| Formula | Method | Remark | Ev(PbSnO3) - Ev(KNbO3) [eV] |
|---|---|---|---|
| lead metastannate/potassium niobate heterojunction on a (001) SrTiO3 substrate | an ML model of a dielectric-dependent hybrid+SOC | this method failed a lab check | 0.58 |